Crystal & Method & Remark & Work of separation [J/m2] \\
\hline
CaTiO3(001)/Pb(111) interface & ML-r2SCAN+rVV10 & this method failed a lab check & 0.48 \\
La-terminated La2SiO5(010)/Cd(0001) interface & ML-r2SCAN+rVV10 & this method failed a lab check & 0.59 \\
Ta2C(01−11)/V(110) interface & ML-r2SCAN+rVV10 & this method failed a lab check & 4.73 \\
B-terminated ScB2(11−21)/TiN(001) interface & ML-r2SCAN+rVV10 & this method failed a lab check & 2.36 \\
YB6(111)/Pt(111) interface & ML-r2SCAN+rVV10 & this method failed a lab check & 3.37 \\
Tl(0001) on Sn-ended Ti2SnC(0001) (211 MAX structure) & ML-r2SCAN+rVV10 & this method failed a lab check & 1.18 \\
YPO4(100)/Ag(111) interface & ML-r2SCAN+rVV10 & this method failed a lab check & 0.62 \\
InTaO4(010)/Cr(110) interface & ML-r2SCAN+rVV10 & this method failed a lab check & 2.41 \\
Cu2O(111)/Ba(110) interface & ML-r2SCAN+rVV10 & this method failed a lab check & 2.16 \\
CaZrO3(001)/Au(001) interface & ML-r2SCAN+rVV10 & this method failed a lab check & 0.92 \\
LaInO3(001)/TiN(001) interface & ML-r2SCAN+rVV10 & this method failed a lab check & 1.87 \\
Ti-terminated Ti5Si3(10−11)/Y(0001) interface & ML-r2SCAN+rVV10 & this method failed a lab check & 2.89 \\
TiO2-terminated BaTiO3(001)/Y(0001) interface & ML-r2SCAN+rVV10 & this method failed a lab check & 3.25 \\
B-terminated Ta2B(001)/Ca(001) interface & ML-r2SCAN+rVV10 & this method failed a lab check & 2.14 \\
RuB2(210)/Ta(110) interface & ML-r2SCAN+rVV10 & this method failed a lab check & 4.79 \\
B-terminated ScB2(0001)/CoAl(110) interface & ML-r2SCAN+rVV10 & this method failed a lab check & 4.89 \\
SnO2(100)/Pb(111) interface & ML-r2SCAN+rVV10 & this method failed a lab check & 0.67 \\
α-cristobalite-type SiO2(101)/Co(0001) interface & ML-r2SCAN+rVV10 & this method failed a lab check & 0.33 \\
NiGe(011)/Cu(111) interface & ML-r2SCAN+rVV10 & this method failed a lab check & 2.51 \\
LaScO3(001)/Al3Sc(111) interface & ML-r2SCAN+rVV10 & this method failed a lab check & 1.39 \\
polar orthorhombic hafnia-type HfO2(100)/K(110) interface & ML-r2SCAN+rVV10 & this method failed a lab check & 0.59 \\
graphite-type C(0001)/Pd(111) interface & ML-r2SCAN+rVV10 & this method failed a lab check & 0.64 \\
N-terminated tungsten carbide-type TaN(10−12)/Pt3Sn(111) interface & ML-r2SCAN+rVV10 & this method failed a lab check & 1.79 \\
NbB(010)/Au(001) interface & ML-r2SCAN+rVV10 & this method failed a lab check & 3.71 \\
LaScO3(010)/Mg(0001) interface & ML-r2SCAN+rVV10 & this method failed a lab check & 1.41 \\
Co(0001) on Mo2C(110) (ζ-Fe2N structure) & ML-r2SCAN+rVV10 & this method failed a lab check & 4.07 \\
Co(0001) on WB(112) (α-MoB structure) & ML-r2SCAN+rVV10 & this method failed a lab check & 4.37 \\
LaInO3(010)/Pb(111) interface & ML-r2SCAN+rVV10 & this method failed a lab check & 1.65 \\
CuZn(110) on PbF2(110) (fluorite structure) & ML-r2SCAN+rVV10 & this method failed a lab check & 0.48 \\
CoAl(110) on TiO2(001) (anatase structure) & ML-r2SCAN+rVV10 & this method failed a lab check & 1.43 \\
LiNbO3(11−20)/AgMg(110) interface & ML-r2SCAN+rVV10 & this method failed a lab check & 1.07 \\
B-terminated NbB2(0001)/Cr(110) interface & ML-r2SCAN+rVV10 & this method failed a lab check & 5.00 \\